Estimated by a model fitted to DFT

When a complex of I occupying one O site and one Na atom in place of a host Be atom at nearest-neighbour separation in wurtzite BeO is calculated with ML-predicted HSE06, the binding energy with the Fermi level at the valence band's top is 2.7 eV.
We ran surrogate HSE06 on the C_O-Li_i pair in polar orthorhombic HfO2 and found that its stabilization energy of the pair in C_O(+2) + Li_i(+1) → C_O–Li_i(+3) is 0.02 eV.
When the first-neighbour pair formed by a single Sr atom replacing Al and substitutional S on the N site in wurtzite AlN is calculated with ML-predicted HSE06 (remark: shallow levels aren't counted), the CBM-referenced depth of ε(+1/0) is 4.72 eV.
When the Si monovacancy with a single O atom replacing Ge as its nearest neighbour in SiGe, ordered as zinc blende (the real alloy is random) is calculated with ML-predicted HSE06, the binding energy (positive if they attract) (O_Ge(+1) + v_Si(-1) → O_Ge–v_Si(0)) is 2.68 eV.
We ran ML-HSE06 on a nearest-neighbor pair of O replacing an As atom and Mg replacing a B atom in c-BAs (remark: shallow levels aren't counted) and found that its 0/-1 level, VBM-referenced is 1.2 eV.
When Cl on N's site next to O on N's site in h-BN (P63/mmc) is calculated with surrogate HSE06, the binding energy, neutral complex from neutral partners is 1.1 eV.
When migration of interstitial Mo in TiO2 (I41/amd) (anatase, charge +6) is calculated with ML-estimated r2SCAN, the hopping barrier for long-range diffusion is 2.3 eV.
When the nearest-neighbour pair of the K_i defect and a single C atom replacing Si in β-Si3N4 is calculated with estimated HSE06, the binding energy for E_F pinned at mid-gap is 0.77 eV.
When a complex of substitutional I on the P site and one P atom in an interstitial position at nearest-neighbour separation in zinc-blende InP is calculated with estimated HSE06, the binding energy for E_F pinned at mid-gap is 0.05 eV.
We ran surrogate HSE06 on C on the S sublattice and one Li atom in place of a host W atom side by side in 2H-WS2 and found that its pair binding energy at total charge +1 is 1.55 eV.
When substitutional B on the Y site paired with the Lu-on-Y substitution at nearest-neighbour distance in cubic Y2O3 is calculated with ML-estimated HSE06, the charge-conserving binding energy for B_Y(-2) + Lu_Y(-1) → B_Y–Lu_Y(-3) is 0.09 eV.
We ran ML-predicted HSE06 on Zn on Ge's site next to interstitial Cl in quartz-type GeO2 and found that its binding energy (Fermi level at the host's own trapped hole's level) is 0.65 eV.
We ran ML-estimated HSE06 on N on the O sublattice in the first coordination shell of Mn occupying one Ti site in tetragonal SrTiO3 and found that its complex binding energy, Mn_Ti(0) + N_O(+5) → Mn_Ti–N_O(+5) is 0.45 eV.
We ran ML-HSE06 on the P_Hf substitutional defect directly beside W substituting for Hf in HfZrO4 (Pc) (an ordered alloy) and found that its binding energy for P_Hf(+1) + W_Hf(0) → P_Hf–W_Hf(+1) is 0.24 eV.
When a nearest-neighbor pair of Sc on the Al site and substitutional Mo on the Al sublattice in θ-Al2O3 is calculated with ML-HSE06, the charge-neutral pair binding energy is 0.11 eV.
We ran ML-predicted HSE06 on a complex of a Sc atom occupying a Ga site and interstitial K in InGaZnO4 (P2/m) (an ordered alloy) and found that its pair binding energy at total charge +1 is 0.11 eV.